Estimates for ideal, clean interfaces

ML-predicted r²SCAN+rVV10 gives P4/mmm BaNb7O9 (001)/P-3m1 SrZn2As2 (10-11) (remark: this method failed a lab check: work of separation) a work of separation of 1 J/m².

ML-predicted r²SCAN+rVV10 gives the Y (0001)/CuAl2-type Ni2B (112) interface (remark: this method has passed no lab check, and failed one on pairs that react) a work of separation of 4 J/m².